NiGeTeO₆ [P312, #149], neutral O-site vacancy, under oxygen-rich conditions | ML-r²SCAN+U | formation energy 3.1 eV
MgAl₄O₇ [C2/c, #15], neutral Mg-site vacancy, under magnesium-rich conditions | ML-r²SCAN | formation energy 10.7 eV
Tl₁₀Mg₃Cl₁₆ [I4/m, #87], neutral Tl-site vacancy, under thallium-rich conditions | ML-r²SCAN+rVV10 | formation energy 2.6 eV
Fe₆SbGe [P4/mmm, #123], neutral Sb-site vacancy, under antimony-rich conditions | ML-r²SCAN | formation energy 1.7 eV
PtCu [P3̄m1, #164], neutral Cu-site vacancy, under copper-rich conditions | ML-r²SCAN | formation energy 1.1 eV
Y3RuSe2 [Immm], neutral Ru vacancy, Ru-rich | ML-r²SCAN | formation energy 0.5 eV
SrRhGeN [P4/nmm, #129], neutral N-site vacancy, under nitrogen-rich conditions | ML-r²SCAN | formation energy 1.6 eV
Hf₃SiO₈ [P4̄3m, #215], neutral Hf-site vacancy, under hafnium-rich conditions | ML-r²SCAN | formation energy 16.3 eV
MgBe₈P₆ [P2/m, #10], neutral Mg-site vacancy, under magnesium-rich conditions | ML-r²SCAN | formation energy 2.5 eV
TaMnCoAl [F-43m], neutral Co vacancy, Co-rich | ML-r²SCAN | formation energy 2.4 eV
Ca₂LaSiN [P4/mmm, #123], neutral N-site vacancy, under nitrogen-rich conditions | ML-r²SCAN | formation energy 3.4 eV
SmScRbTl [F-43m], neutral Sm vacancy, Sm-rich | ML-r²SCAN | formation energy 0.5 eV
Ba2Pd6ZnAs [C2/m], neutral Ba vacancy, Ba-rich | ML-r²SCAN | formation energy 3.8 eV
ordered InAs₀.₈₇₅P₀.₁₂₅ [F4̄3m, #216], neutral P-site vacancy, under phosphorus-rich conditions | ML-r²SCAN+rVV10 | formation energy 2.8 eV
ordered Cd₀.₇₅Zn₀.₂₅O [Pmn2₁, #31], neutral O-site vacancy, under oxygen-rich conditions | ML-r²SCAN | formation energy 2.5 eV
ScCoO₃ [R3̄, #148], neutral O-site vacancy, under oxygen-rich conditions | ML-r²SCAN | formation energy 4.5 eV
Li2SnSiS4 [Cm], neutral S vacancy, S-rich | ML-r²SCAN+D4 | formation energy 2.7 eV
Bi₂CdSe₂S₂ [R3̄m, #166], neutral S-site vacancy, under sulfur-rich conditions | ML-r²SCAN+rVV10 | formation energy 2.1 eV
η-carbide W₃Co₃C, neutral W-site vacancy, under tungsten-rich conditions | ML-r²SCAN | formation energy 2.0 eV
Ca₅YMg₆ [Immm, #71], neutral Ca-site vacancy, under calcium-rich conditions | ML-r²SCAN | formation energy 1.4 eV
TiPMo [C2/c, #15], neutral P-site vacancy, under phosphorus-rich conditions | ML-r²SCAN | formation energy 3.8 eV
ordered Ge₀.₅Si₀.₅ [F4̄3m, #216], neutral Si-site vacancy, under silicon-rich conditions | ML-r²SCAN | formation energy 3.3 eV
CoNiPd₄ [C2/m, #12], neutral Ni-site vacancy, under nickel-rich conditions | ML-r²SCAN | formation energy 1.2 eV
CaWO₄ [P2/c, #13], neutral Ca-site vacancy, under calcium-rich conditions | ML-r²SCAN | formation energy 11.1 eV